A fitted model's guesses (not calculations):

ML-BEEF-vdW, on RPBE's structures run on Zr5N7 (31-1) surface (C2/m, no. 12) finished: O adsorption energy (BEEF-vdW) = 0.16 eV